compound  method  remark  hole barrier [eV]
Cmcm YGe(010) on P4/nmm BaHfN2(001)  ML-r2SCAN+rVV10 with HSE06 band edges  this method failed a lab check  2.00
rhombohedral NiS(02-21) on an orthorhombic BaTiO3(010) substrate  ML-r2SCAN+rVV10 with HSE06 band edges  this method failed a lab check  2.92